Estimates for ideal, clean interfaces

Within surrogate r2SCAN+rVV10, F-43m GaAs(110) on P-3m1 CaI2(0001) is found to have a work of separation of 0.19 J/m².